Values estimated by a neural network for real and hypothetical materials:

ML-r²SCAN with HSE06's shift run on non-crystalline Si0.68Zr0.23B0.09O1.081N0.582 (remark: a learned potential made the glass; this method failed a lab check) finished: estimated Tauc band gap = 4.00 eV
ML-r²SCANh run on Br5InNaTe (C2) finished: enthalpy of formation = -0.94 eV per atom